Surrogate-model predictions

compound & functional & remark & work of separation [J m⁻²] \\
\hline
P4/mmm TaRu(110) on Pnma SrRuO3(010) & surrogate r2SCAN+rVV10 & - & 5.02 \\
Pt2Te3(0001)/Nb6C5(110) & surrogate r2SCAN+rVV10 & - & 1.7 \\
NiGe(001)/LaTe(100) & surrogate r2SCAN+rVV10 & - & 1.62 \\
I4/mcm Zr2Si(001) on Pm-3m ZrRu(100) & surrogate r2SCAN+rVV10 & - & 5.53 \\
HfC(100)/NbSb2(20-1) & surrogate r2SCAN+rVV10 & - & 1.14 \\
ZrSiS(001)/MgWO4(110) & surrogate r2SCAN+rVV10 & this method failed a lab check: work of separation & 0.34 \\
ferroelectric orthorhombic ZrO2(100)/Sr4As2O(001) & surrogate r2SCAN+rVV10 & - & 1.29 \\
P4/nmm CuMnAs(100) on P63/mmc Mg(0001) & surrogate r2SCAN+rVV10 & - & 1.69 \\